Machine-learning estimates, not calculations

a hexagonal Ti₂GaN(0001)/orthorhombic MoO₃(100) junction was studied in ML-estimated r²SCAN+rVV10 (remark: this method failed a lab check: work of separation), where its work of separation equals 4.8 J/m².
Within ML-estimated r²SCAN+rVV10, R-3c Ti2O3(11-20) on P6/mmm BaAg5(10-10) is found to have a work of separation of 1.2 J/m².
Within ML-estimated r²SCAN+rVV10, a cubic ScS(100)/hexagonal PtSn(101̄0) junction is found to have a work of separation of 1.1 J/m².
Within ML-estimated r²SCAN+rVV10, a cubic CuS₂(100)/cubic NaF(100) junction (remark: this method failed a lab check: work of separation) is found to have a work of separation of 0.2 J/m².
a cubic HfMo₂(111)/W(111) [Im3̄m] junction was studied in ML-estimated r²SCAN+rVV10, where its work of separation equals 5.5 J/m².
Within ML-estimated r²SCAN+rVV10, a cubic V₃Sn(110)/orthorhombic InI(010) junction (remark: this method failed a lab check: work of separation) is found to have a work of separation of 1.9 J/m².
a cubic PmPo(100)/orthorhombic GeAsSe(001) junction was studied in ML-estimated r²SCAN+rVV10 (remark: this method failed a lab check: work of separation), where its work of separation equals 0.6 J/m².
Within ML-estimated r²SCAN+rVV10, In(101) on top of TiAl-terminated antiperovskite-structured Ti₃AlN(111) (remark: this method has passed no lab check, and failed one on pairs that react) is found to have a work of separation of 2.4 J/m².
Within ML-estimated r²SCAN+rVV10, a cubic CaF₂(110)/rhombohedral MgTiO₃(011̄2) junction is found to have a work of separation of 1 J/m².
a cubic TiRe(111)/orthorhombic Ag₅SbS₄(110) junction was studied in ML-estimated r²SCAN+rVV10 (remark: this method failed a lab check: work of separation), where its work of separation equals 3 J/m².
Within ML-estimated r²SCAN+rVV10, Fm-3m NbN(100) on P63/mmc TiSe(10-10) is found to have a work of separation of 1 J/m².
Within ML-estimated r²SCAN+rVV10, Au(111) on top of Si-terminated FeSi-structured CoSi(111) (remark: this method has passed no lab check, and failed one on pairs that react) is found to have a work of separation of 2.7 J/m².
Within ML-estimated r²SCAN+rVV10, an orthorhombic Ru₂Si(010)/hexagonal LiO(0001) junction (remark: this method failed a lab check: work of separation) is found to have a work of separation of 1.1 J/m².
P4/nmm BiOBr(001) on R-3m RbTmS2(10-11) was studied in ML-estimated r²SCAN+rVV10, where its work of separation equals 0.2 J/m².
a cubic NbIr₃(110)/hexagonal Re(101̄0) junction was studied in ML-estimated r²SCAN+rVV10, where its work of separation equals 5.2 J/m².
Within ML-estimated r²SCAN+rVV10, P-1 Nb2Se9(010) on P63mc InN(11-20) is found to have a work of separation of 1 J/m².